Approximate values: calculated results with some random noise added.

If approximate DFT-r2SCAN is used for Bi substituting for As at the AlAs/GaAs(001) heterointerface (1.56·10¹⁴ at./cm²), the resulting segregation energy E_seg from the GaAs interior is about 0.0 eV.
The approximate DFT-r2SCAN value of the segregation energy E_seg from the InP interior for Sb_As or Sb_P at the In₀.₅Ga₀.₅As/InP(001) interface (1.43·10¹⁴ at./cm²) is about -0.03 eV.
Approximate DFT-r2SCAN predicts the vacancy–solute binding energy (positive values indicate attraction) for vacancy-mediated manganese diffusion on the titanium sublattice in hcp Ti to be about 0.13 eV.
Within approximate DFT-HSE06, the association energy (energy released on pairing) for neutral pair from neutral constituents for F on O's site next to interstitial H in α-quartz GeO2 (P3121) comes to 1.71 eV.
For the lowest energy found relative to the nearest-neighbour configuration for defects 3.74 Å apart in charge state 0 of a substitutional aluminum impurity at the gallium site complexed with a substitutional phosphorus impurity at the nitrogen site in wurtzite GaN (P6₃mc), approximate DFT-r2SCAN yields -0.07 eV.
According to approximate LDA (VASP, on a learned potential's structure), the average segregation energy per defect for a (11-22) grain boundary in Ru with S in hole 2 and its roomy atom taken out equals -2.61 eV.
Q: What is the approximate r2SCAN (VASP, unrelaxed, k points: 4) E_seg (bulk → site) for P for Si in plane 2 (site 2, with 1 Ti and 4 Si as neighbours) at a contact of amorphous Ti0.50Si0.50 on Si, sample 26? A: about -0.2 eV.
This section concerns Cd in place of Al, Ga or In at the interface of In0.5Al0.5As on In0.5Ga0.5As(001) (0.72×10¹⁴ per cm²), whose segregation energy E_seg from the In₀.₅Ga₀.₅As interior in approximate DFT-r2SCAN is 0.04 eV.
Note that the approximate DFT-HSE06 metastable (2+/+) thermodynamic transition level below the conduction band edge for Hf on Ge's site next to a vacancy of O in α-quartz GeO2 (P3121) is 1.42 eV.
The approximate DFT-r2SCAN number for the migration energy along [0 0 1] of vacancy-mediated lanthanum diffusion on the germanium sublattice in rutile GeO₂ (net charge -5) is 2.9 eV.
For substitutional Te on Ge or Si sites at the Si₀.₅Ge₀.₅/Si(001) interface (0.84·10¹⁴ at./cm²) (remark: the alloy is an ordered stand-in), approximate DFT-r2SCAN gives the segregation energy relative to bulk silicon as 0.09 eV.
For a zinc divacancy in zinc-blende ZnSe (remark: v_Zn–v_Zn can rearrange into a lower defect), the (3−/4−) thermodynamic transition level below the conduction band edge expected from approximate DFT-HSE06 is about 0.19 eV.
